K3TaSe4 (Pnma), Se migration by the vacancy mechanism, charge: -2, path: the easiest / ML-r²SCAN+rVV10 on a learned potential's paths / migration barrier 0.72 eV
monoclinic Ga7AlAs8 (Cm, #8), Ga diffusion via vacancies, ion charge: 3, path: the easiest / ML-HSE06 on a learned potential's paths / migration barrier 1.83 eV
Ba3W2O9 (C2/c), Ba migration by the vacancy mechanism, charge: 2, path: the easiest / ML-r²SCAN on a learned potential's paths / migration barrier 1.04 eV
Ba2SrWN4 (Fddd), Sr migration by the interstitial mechanism, charge: 2, path: the easiest / ML-r²SCAN on a learned potential's paths / migration barrier 0.59 eV
cubic B2O3 (Ia-3, #206), O diffusion via vacancies, ion charge: -2, path: the easiest / ML-r²SCAN on a learned potential's paths / migration barrier 0.85 eV
SrNb2O6 (Pbam), O migration by the vacancy mechanism, charge: -2, path: the easiest / ML-r²SCAN on a learned potential's paths / migration barrier 0.58 eV
orthorhombic Sc2CaO (Cmcm, #63), O diffusion via vacancies, path: the easiest / ML-r²SCAN on a learned potential's paths / migration barrier 2.22 eV
orthorhombic Pt3IrO8 (Immm, #71), O diffusion via vacancies, path: the easiest / ML-r²SCAN on a learned potential's paths / migration barrier 2.59 eV
LaN (Fm-3m), La migration by the interstitial mechanism, charge: 3, path: the easiest / ML-r²SCAN on a learned potential's paths / migration barrier 0.80 eV
cubic BaSe (Fm-3m, #225), Ba(i) diffusion, ion charge: 2, path: the easiest / ML-r²SCAN+rVV10 on a learned potential's paths / migration barrier 0.77 eV
Mg6AuZn (I4/mmm), Mg migration by the interstitial mechanism, path: the easiest / ML-r²SCAN on a learned potential's paths / migration barrier 0.05 eV
orthorhombic Sc4Ni3Ir (Pmmm, #47), Ir(i) diffusion, path: the easiest / ML-r²SCAN on a learned potential's paths / migration barrier 0.71 eV